Machine-learning estimates, not calculations

ML-r2SCAN+rVV10 predicts that orthorhombic SrNbO3(010) covered by orthorhombic Ir2Si(001) has a work of separation W_sep of 2.7 J/m2. ML-r2SCAN+rVV10 gives tetragonal AgYTe2(101) covered by tetragonal platinum(II) sulfide (101) a work of separation W_sep of 1.6 J/m2. ML-r2SCAN+rVV10 gives P3121 AlPO4(0001) on P63/mmc MoTe2(0001) a work of separation W_sep of 0.3 J/m2. ML-r2SCAN+rVV10 predicts that α-MoB(001) covered by monoclinic niobium diarsenide (001) has a work of separation W_sep of 3.4 J/m2. ML-r2SCAN+rVV10 predicts that bcc molybdenum(110) covered by hexagonal carbon(0001) has a work of separation W_sep of 1.4 J/m2. ML-r2SCAN+rVV10 predicts that cubic aluminum arsenide (110) covered by C40 tantalum digermanide (10-10) (remark: this method failed a lab check: work of separation) has a work of separation W_sep of 1.5 J/m2. ML-r2SCAN+rVV10 predicts that cubic dititanium carbide (111) covered by bcc tungsten(111) has a work of separation W_sep of 4.6 J/m2. ML-r2SCAN+rVV10 predicts that fcc rhodium(111) covered by cubic Mo3Ga(111) has a work of separation W_sep of 5.2 J/m2. ML-r2SCAN+rVV10 gives orthorhombic silver sulfate (001) covered by cubic SrTl(110) (remark: this method failed a lab check: work of separation) a work of separation W_sep of 1.6 J/m2. ML-r2SCAN+rVV10 predicts that cubic sodium chloride (110) covered by cubic rubidium chloride (110) has a work of separation W_sep of 0.3 J/m2. ML-r2SCAN+rVV10 predicts that orthorhombic scandium(III) telluride (001) covered by cubic gallium arsenide (110) has a work of separation W_sep of 1 J/m2. ML-r2SCAN+rVV10 predicts that trigonal CaZn2P2(10-11) covered by rhombohedral molybdenum diboride (10-14) (remark: this method failed a lab check: work of separation) has a work of separation W_sep of 1.5 J/m2. ML-r2SCAN+rVV10 gives tetragonal Nb3B2(110) covered by cubic ytterbium(100) a work of separation W_sep of 2.8 J/m2. ML-r2SCAN+rVV10 gives cubic gallium nitride (110) covered by rhombohedral KPrTe2(0001) a work of separation W_sep of 0.5 J/m2. ML-r2SCAN+rVV10 predicts that rhombohedral SrSn2As2(0001) covered by trigonal tantalum hemicarbide (01-11) has a work of separation W_sep of 1.3 J/m2. ML-r2SCAN+rVV10 gives tetragonal scandium phosphate (100) covered by bcc niobium(110) (remark: this method failed a lab check: work of separation) a work of separation W_sep of 1.3 J/m2. ML-r2SCAN+rVV10 gives Fd-3m LiZn(111) on P63/mmc Sr(10-10) a work of separation W_sep of 1 J/m2. ML-r2SCAN+rVV10 predicts that cubic Ca3SnO(110) covered by trigonal platinum diselenide (0001) (remark: this method failed a lab check: work of separation) has a work of separation W_sep of 1 J/m2. ML-r2SCAN+rVV10 predicts that P6/mmm SrPd5(10-10) on Fm-3m HfN(100) has a work of separation W_sep of 3.4 J/m2. ML-r2SCAN+rVV10 predicts that Chevrel-phase Mo3Te4(01-12) covered by hexagonal AuSn(10-10) has a work of separation W_sep of 0.8 J/m2. ML-r2SCAN+rVV10 gives tetragonal Ta2Ni(101) covered by tetragonal pentatantalum trisilicide (211) a work of separation W_sep of 4.6 J/m2. ML-r2SCAN+rVV10 gives rhombohedral RbLaSe2(10-14) covered by orthorhombic Ba5Sb4(100) a work of separation W_sep of 0.5 J/m2. ML-r2SCAN+rVV10 gives orthorhombic osmium diphosphide (001) covered by tetragonal PdHg(101) (remark: this method failed a lab check: work of separation) a work of separation W_sep of 2.4 J/m2. ML-r2SCAN+rVV10 predicts that cubic barium fluoride (111) covered by cubic NiMnSb(111) (remark: this method failed a lab check: work of separation) has a work of separation W_sep of 1.3 J/m2.